# A fitted model's guesses for real and hypothetical materials (not calculations)

When aluminum-carbon glass (77 at.% Al and 23 at.% C, 2.414 g/cm3) is calculated with ML-r²SCAN+rVV10 (remark: a learned potential made the glass), the formation energy per atom (E_form) is 0.16 eV per atom. When cobalt-zirconium-phosphorus glass (57 at.% Co, 14 at.% Zr and 29 at.% P) is calculated with ML-r²SCAN (remark: a learned potential made the glass), the formation energy per atom (E_form) is -0.49 eV per atom. When amorphous Sn55In45 oxide is calculated with ML-r²SCAN+rVV10 (remark: a learned potential made the glass), the formation energy per atom (E_form) is -1.76 eV per atom. When amorphous Ge31In36Te33 is calculated with ML-r²SCAN+rVV10 (remark: a learned potential made the glass), the formation energy per atom (E_form) is -0.08 eV per atom. We ran ML-r²SCAN+rVV10 on Si₂₃.₃Al₇.₃Sn₂.₈Ga₁.₄O₆₅.₂ glass (remark: a learned potential made the glass) and found that its formation energy per atom (E_form) is -2.83 eV per atom. We ran ML-r²SCAN+rVV10 on Si:H glass (45 at.% H, 2.090 g/cm3) (remark: a learned potential made the glass) and found that its formation energy per atom (E_form) is 0.22 eV per atom. When amorphous La54Te46 oxide is calculated with ML-r²SCAN+rVV10 (remark: a learned potential made the glass), the formation energy per atom (E_form) is -2.51 eV per atom. When Hf₁₂.₈Mg₁₁.₄Ta₁₀.₃Al₁.₁O₆₄.₄ glass is calculated with ML-r²SCAN+rVV10 (remark: a learned potential made the glass), the formation energy per atom (E_form) is -3.30 eV per atom. We ran ML-r²SCAN+rVV10 on Si₂₂.₃Ti₁₃.₂Y₂.₃O₃₇.₃N₂₄.₉ glass (remark: a learned potential made the glass) and found that its formation energy per atom (E_form) is -2.34 eV per atom. When Sn₂₂.₅In₄.₈Ge₄.₁Si₂.₇O₆₅.₉ glass is calculated with ML-r²SCAN+rVV10 (remark: a learned potential made the glass), the formation energy per atom (E_form) is -1.82 eV per atom. When cobalt-niobium-germanium glass (63 at.% Co, 23 at.% Nb and 14 at.% Ge) is calculated with ML-r²SCAN (remark: a learned potential made the glass), the formation energy per atom (E_form) is -0.02 eV per atom. When amorphous In54Zn35Ga11 oxide is calculated with ML-r²SCAN+rVV10 (remark: a learned potential made the glass), the formation energy per atom (E_form) is -1.73 eV per atom. We ran ML-r²SCAN on gold-phosphorus-nitrogen glass (21 at.% Au, 70 at.% P and 9 at.% N) (remark: a learned potential made the glass) and found that its formation energy per atom (E_form) is -0.01 eV per atom. We ran ML-r²SCAN on amorphous Mo59Zr41 (remark: a learned potential made the glass) and found that its formation energy per atom (E_form) is 0.18 eV per atom. We ran ML-r²SCAN+rVV10 on (Al₀.₆₁In₀.₃₉)₂O₃ glass (remark: a learned potential made the glass) and found that its formation energy per atom (E_form) is -2.64 eV per atom. We ran ML-r²SCAN+rVV10 on titanium-carbon-hydrogen glass (54 at.% Ti, 14 at.% C and 32 at.% H, 2.079 g/cm3) (remark: a learned potential made the glass) and found that its formation energy per atom (E_form) is -0.36 eV per atom. When amorphous 32.6Al₂O₃-48.5HfO₂-18.9Ta₂O₅ (mol%) is calculated with ML-r²SCAN+rVV10 (remark: a learned potential made the glass), the formation energy per atom (E_form) is -3.33 eV per atom. We ran ML-r²SCAN+rVV10 on amorphous Al77Hf15Ba8 oxynitride with 50% N (remark: a learned potential made the glass) and found that its formation energy per atom (E_form) is -2.29 eV per atom. When Si₁₃.₈Zr₁₃.₅Y₇.₃O₆₅.₅ glass is calculated with ML-r²SCAN+rVV10 (remark: a learned potential made the glass), the formation energy per atom (E_form) is -3.42 eV per atom. When Bi₁₇.₅Al₁₀.₂Sn₁₀.₂O₆₂ glass is calculated with ML-r²SCAN+rVV10 (remark: a learned potential made the glass), the formation energy per atom (E_form) is -1.97 eV per atom. When copper-nitrogen glass (85 at.% Cu and 15 at.% N, 2.298 g/cm3) is calculated with ML-r²SCAN+rVV10 (remark: a learned potential made the glass), the formation energy per atom (E_form) is 0.36 eV per atom. When amorphous Al65Si15B12Mg8 oxynitride with 8% N is calculated with ML-r²SCAN+rVV10 (remark: a learned potential made the glass), the formation energy per atom (E_form) is -2.90 eV per atom. When amorphous In14Ta16Se70 is calculated with ML-r²SCAN+rVV10 (remark: a learned potential made the glass), the formation energy per atom (E_form) is -0.62 eV per atom. We ran ML-r²SCAN+rVV10 on amorphous P29Se71 (remark: a learned potential made the glass) and found that its formation energy per atom (E_form) is 0.02 eV per atom. When amorphous Al44Zr22La19Ge15 oxide is calculated with ML-r²SCAN+rVV10 (remark: a learned potential made the glass), the formation energy per atom (E_form) is -3.21 eV per atom. We ran ML-r²SCAN+rVV10 on Hf₃₄.₃Al₃.₅Si₁.₂O₃₀.₅N₃₀.₅ glass (remark: a learned potential made the glass) and found that its formation energy per atom (E_form) is -2.63 eV per atom. When germanium-antimony-tellurium-selenium glass (34 at.% Ge, 25 at.% Sb, 24 at.% Te and 17 at.% Se) is calculated with ML-r²SCAN+rVV10 (remark: a learned potential made the glass), the formation energy per atom (E_form) is 0.02 eV per atom. We ran ML-r²SCAN+rVV10 on amorphous Sn76Co11Bi8Al5 oxide (remark: a learned potential made the glass) and found that its formation energy per atom (E_form) is -1.80 eV per atom. We ran ML-r²SCAN+rVV10 on Zr₂₉.₃Y₁₀.₈O₂₉.₉N₂₉.₉ glass (remark: a learned potential made the glass) and found that its formation energy per atom (E_form) is -2.66 eV per atom. When amorphous Ni72Mo24H4 at 2.071 g/cm³ is calculated with ML-r²SCAN+rVV10 (remark: a learned potential made the glass), the formation energy per atom (E_form) is 0.20 eV per atom. When amorphous Ga54Si32Y14 oxide is calculated with ML-r²SCAN+rVV10 (remark: a learned potential made the glass), the formation energy per atom (E_form) is -2.58 eV per atom. When B₁₅.₁Ta₁₂Si₅.₅Ba₁.₇O₆₅.₆ glass is calculated with ML-r²SCAN+rVV10 (remark: a learned potential made the glass), the formation energy per atom (E_form) is -2.81 eV per atom.